| compound | space group | case | method | remark | result |
|---|---|---|---|---|---|
| Ba6Au2As | Pnnm | - | ML-r²SCAN | - | bulk modulus B0 15 GPa |
| triclinic Au2ScGaO4 | P-1 | - | ML-HSE | - | predicted E_gap 1.7 eV |
| hexagonal Mg5Ta | P-62m | - | ML-r²SCAN | - | predicted E_gap 0.0 eV |
| rhombohedral MgAl4 | R-3m | - | ML-r²SCAN | - | modulus of rigidity (G) 34 GPa |
| cubic Mn4Mo2O | Fd-3m | interstitial O diffusion, path: the easiest | ML-r2SCAN on a learned potential's paths | - | Em 1.3 eV |
| a-S69Ge20Si11 | - | - | ML-r2SCAN+D3 | a learned potential made the glass | formation energy per atom -0.4 eV per atom |
| Li2TeO4 | Pnma | - | ML-r²SCAN | - | hole effective mass mh* 4 mₑ |
| amorphous Ni57Ti43 oxide | - | - | ML-r2SCAN+rVV10 | a learned potential made the glass | formation energy per atom -2.5 eV per atom |